Output of a DFT surrogate for possibly hypothetical materials (not calculations).

Rh3Al4 in R-3m, Rh and Al on each other's sites, charge: 0 / ML-r2SCAN / defect formation energy E_form of a closely spaced antisite pair 2.47 eV